Estimates, from a fitted model

# ML-estimated melting temperature T_m [K]; ML-estimated mean atomic volume [Å³ per atom]; ML-estimated formation enthalpy [eV/atom]; ML-estimated compression modulus [GPa]
Cs0.12Rb1.88 is 320 91.7 -0.01 2.4
Rb3TaSe4 [Pnma] is 1069 35.9 -1.3 15
CdNaYSe3 is 1295 26.1 -1.5 39
La2Si5Te3 is 1498 25.5 -0.77 54
HReO4 is 507 13.43 -1.4 19
Ga2MnK2F10 is 1044 14.16 -3.0 56
Cu2CdIn2O5 [Cm] is 1533 13.88 -1.3 130
Co2La is 1274 16.89 -0.10 100
Pd8In9Tm26 [No. 127] is 1376 24.9 -0.69 68
KC3 is 1054 18.74 0.11 27
CaZnBr4 is 746 30.8 -1.7 19
DyNaSe2 is 1716 25.5 -1.9 41
RuMg is 1528 15.69 -0.02 130
TbOF is 2425 13.45 -4.2 140
Pt0.89B1.9Ga0.1 is 1585 9.71 -0.13 260
AsI5 is 385 41.5 -0.06 9